ML estimates for possibly hypothetical materials:

* Sc3RhPtGa3Ge in P-6: ML-r²SCAN real permittivity ε′ at 633 nm 4.8
* La₄Y₃In₅CuRu in C2/c: ML-r²SCAN real permittivity ε′ at 633 nm 0.4
* LaRhSi₄ in P4̄m2: ML-r²SCAN real permittivity ε′ at 633 nm 0.1
* Sr₈Ga₃₇Co₂ in Fd3̄m: ML-r²SCAN real permittivity ε′ at 633 nm -5.8
* Mg2HfPd8 in C2/m: ML-r²SCAN real permittivity ε′ at 633 nm -2.2
* Au₆MgSr₅ in Cmmm: ML-r²SCAN real permittivity ε′ at 633 nm -6.3
* Ir₂CuAuN in P4/mmm: ML-r²SCAN real permittivity ε′ at 633 nm -2.4
* Os₃Sn in Fm3̄m: ML-r²SCAN real permittivity ε′ at 633 nm 8.6
* Ti₂O₂Te in C2/m: ML-r2SCAN+U real permittivity ε′ at 633 nm 3.0
* ordered Mg₁.₅Zn₀.₅Au in Cmmm: ML-r²SCAN real permittivity ε′ at 633 nm -31.9
* K₆MgNiHg in P1̄: ML-r²SCAN real permittivity ε′ at 633 nm -6.2
* YMg₈TaZn₄Ag₁₀ in I4̄: ML-r²SCAN real permittivity ε′ at 633 nm -16.0
* Ti₃Cu₇Ge₂P₄Rh₁₄ in I4/mmm: ML-r²SCAN real permittivity ε′ at 633 nm 3.6
* TiHfGa6 in P4/mmm: ML-r²SCAN real permittivity ε′ at 633 nm -3.0
* ScAl₂In₉Ni₃ in P2₁2₁2: ML-r²SCAN real permittivity ε′ at 633 nm -10.0
* HfZr4C4 in P41: ML-r²SCAN real permittivity ε′ at 633 nm 4.6